formula; space group; theory; electronic band gap at the r2SCAN level without SOC [eV]
Sr₂SBr₂; Amm2; ML-DFT-r2SCAN; 3.79
LiTeF5; C2/c; ML-DFT-r2SCAN; 5.26
CsCaVO4; P1; ML-DFT-r2SCAN; 4.15
LuSI; Pmmn; ML-DFT-r2SCAN; 2.89
CsLiCdS2; I-4m2; ML-DFT-r2SCAN; 2.68
Sr₃Li₂In₂AgI₆Br₂; P2/m; ML-DFT-r2SCAN; 1.29
Ca5Sn2Te2; Cmce; ML-DFT-r2SCAN; 1.00
Sr₁₁CaV₂₄O₇₂; Pm; ML-DFT-r2SCAN; 3.06
SrAl₂Bi₂O₇; R32; ML-DFT-r2SCAN; 3.86
BiSb₃Se₆; Cmc2₁; ML-DFT-r2SCAN; 0.83
BaCaBr₄; P4/mmm; ML-DFT-r2SCAN; 4.52
C8H16Cl3N4S2Sb; P-1; ML-DFT-r2SCAN; 3.25
InBi2S4Cl; C2/m; ML-DFT-r2SCAN; 2.00
C₁₁H₇F₃V₂O; P1̄; ML-DFT-r2SCAN; 1.74
PbLaBS₄; P2₁/m; ML-DFT-r2SCAN; 2.31
Na₆MgO₄; I4₁/amd; ML-DFT-r2SCAN; 2.54
SrPbSiO₄; P2₁/m; ML-DFT-r2SCAN; 4.01
Ca₃BN₂Br₃; R32; ML-DFT-r2SCAN; 4.21
ScZn₂H₂I₄Cl₂; P1; ML-DFT-r2SCAN; 2.05
Li₂VF₇; C2/c; ML-DFT-r2SCAN; 3.05
Ca₂TeSe; P4/mmm; ML-DFT-r2SCAN; 2.03
KNaAl2O(TeO4)2; Pnma; ML-DFT-r2SCAN; 3.30
Zn₂Si₂As₃P; C2; ML-DFT-r2SCAN; 1.38
CaHf₂SnS₆; Pmc2₁; ML-DFT-r2SCAN; 1.22